compound  symmetry  method  ω$_{p}$ [eV]
Sr2Pd2O  Immm  ML-r²SCAN  2.53
Zn$_{4}$GaSnSb$_{2}$  I4/mmm, #139  ML-r²SCAN  6.85